Compound, Theory, Remark, Barrier height for electrons going from the first layer to the second layer [eV]
"junction between AlAsSb (Sb content 68.75%) and InAlAs (In content 25%), (001) orientation, at the in-plane lattice constant of In0.625Al0.375As", ML-HSE06+SOC, this method failed a lab check, -0.17
"junction between GaSb and In0.4375Al0.5625As0.5Sb0.5, (110) orientation, at the in-plane lattice constant of AlSb", ML-HSE06+SOC, this method failed a lab check, -0.01
"junction between In0.375Ga0.625As0.8125Sb0.1875 and In0.5Al0.5As0.6875Sb0.3125, (001) orientation, at the in-plane lattice constant of InP", ML-HSE06+SOC, this method failed a lab check, 0.55
In0.125Al0.8125Ga0.0625N/In0.125Al0.5625Ga0.3125N on Cd0.125Zn0.875O(10−10), ML-HSE06+SOC, this method failed a lab check, -0.25
In0.625Al0.0625Ga0.3125As0.625P0.375/In0.9375Ga0.0625P0.9375Sb0.0625 on GaAs(110), ML-HSE06+SOC, this method failed a lab check, -0.01
"junction between ZnSeTe (Te content 31.25%) and AlAs, (001) orientation, at the in-plane lattice constant of In0.875Al0.125As", ML-HSE06+SOC, this method failed a lab check, 0.05
"junction between Zn0.1875Cd0.8125S0.9375Se0.0625 and GaAsSb (Sb content 31.25%), (001) orientation, at the in-plane lattice constant of Ge", ML-HSE06+SOC, this method failed a lab check, 0.49
"junction between AlAsSb (Sb content 37.5%) and InP, (001) orientation, at the in-plane lattice constant of GaAs", ML-HSE06+SOC, this method failed a lab check, -0.25
"junction between AlP and Al0.1875Ga0.8125As0.5625Sb0.4375, (001) orientation, at the in-plane lattice constant of GaAs", ML-HSE06+SOC, this method failed a lab check, 0.61
"junction between SiGe (Ge content 25%) and AlSb, (001) orientation, at the in-plane lattice constant of Ge", ML-HSE06+SOC, this method failed a lab check, 0.38
In0.1875Ga0.8125As/InAs on InP(001), ML-HSE06+SOC, this method failed a lab check, -0.26
"junction between SiGe (Ge content 75%) and SiGe (Ge content 65.625%), (001) orientation, at the in-plane lattice constant of Si0.5Ge0.5", ML-HSE06+SOC, this method failed a lab check, -0.04
"junction between InAlP (In content 87.5%) and Hg0.625Cd0.1875Mg0.1875S0.875Se0.125, (001) orientation, at the in-plane lattice constant of In0.875Al0.125As", ML-HSE06+SOC, this method failed a lab check, -0.72
"junction between Al0.75Ga0.25As0.8125Sb0.1875 and In0.5Al0.3125Ga0.1875As0.875P0.125, (001) orientation, at the in-plane lattice constant of InP", ML-HSE06+SOC, this method failed a lab check, -0.43
"junction between GaAsSb (Sb content 81.25%) and ZnTe, (001) orientation, at the in-plane lattice constant of InP", ML-HSE06+SOC, this method failed a lab check, 0.65
"junction between SiSn (Sn content 6.25%) and AlGaAs (Al content 50%), (001) orientation, at the in-plane lattice constant of Si0.25Ge0.75", ML-HSE06+SOC, this method failed a lab check, 0.72
"junction between InGaAs (In content 81.25%) and In0.1875Al0.75Ga0.0625As, (001) orientation, at the in-plane lattice constant of GaAs", ML-HSE06+SOC, this method failed a lab check, 0.79
"junction between InPSb (Sb content 6.25%) and Hg0.5Zn0.5Se0.6875Te0.3125, (001) orientation, at the in-plane lattice constant of InP", ML-HSE06+SOC, this method failed a lab check, -0.38
"junction between Al0.25Ga0.75As0.6875Sb0.3125 and InAlAs (In content 50%), (001) orientation, at the in-plane lattice constant of In0.625Ga0.375P", ML-HSE06+SOC, this method failed a lab check, -0.15
"junction between In0.1875Ga0.8125As0.625Sb0.375 and InAlAs (In content 12.5%), (001) orientation, at the in-plane lattice constant of InAs", ML-HSE06+SOC, this method failed a lab check, 0.55
"junction between InAlAs (In content 50%) and In0.6875Al0.3125As0.875Sb0.125, (001) orientation, at the in-plane lattice constant of GaSb", ML-HSE06+SOC, this method failed a lab check, -0.23
"junction between GaAsP (P content 6.25%) and SiGe (Ge content 21.875%), (110) orientation, at the in-plane lattice constant of Ge", ML-HSE06+SOC, this method failed a lab check, -0.32
Si/Si0.21875Ge0.78125 on Si0.25Ge0.75(001), ML-HSE06+SOC, this method failed a lab check, 0.72
"junction between AlAsP (P content 62.5%) and In0.0625Al0.5Ga0.4375As, (110) orientation, at the in-plane lattice constant of GaAs", ML-HSE06+SOC, this method failed a lab check, 0.42
"junction between Mg0.125Cd0.125Zn0.75O and Mg0.1875Cd0.125Zn0.6875O, (0001) orientation, at the in-plane lattice constant of GaN", ML-HSE06+SOC, this method failed a lab check, 0.08
"junction between GaSb and InAlSb (In content 50%), (001) orientation, at the in-plane lattice constant of GaSb", ML-HSE06+SOC, this method failed a lab check, 0.37
"junction between GaSb and HgZnSe (Hg content 37.5%), (110) orientation, at the in-plane lattice constant of InP", ML-HSE06+SOC, this method failed a lab check, -0.79
"junction between ZnCdSe (Zn content 18.75%) and AlAsSb (Sb content 68.75%), (001) orientation, at the in-plane lattice constant of InP", ML-HSE06+SOC, this method failed a lab check, 1.00
"junction between In0.5Ga0.5As0.9375Sb0.0625 and InAlAs (In content 56.25%), (001) orientation, at the in-plane lattice constant of AlAs0.375Sb0.625", ML-HSE06+SOC, this method failed a lab check, 0.45
In0.1875Ga0.8125N/Mg0.1875Cd0.1875Zn0.625O on ZnO(0001), ML-HSE06+SOC, this method failed a lab check, -0.03
"junction between SiGe (Ge content 37.5%) and GaPSb (Sb content 68.75%), (110) orientation, at the in-plane lattice constant of Si0.25Ge0.75", ML-HSE06+SOC, this method failed a lab check, 0.08
"junction between InAlAs (In content 43.75%) and MgSe, (001) orientation, at the in-plane lattice constant of InAs0.8125P0.1875", ML-HSE06+SOC, this method failed a lab check, 0.49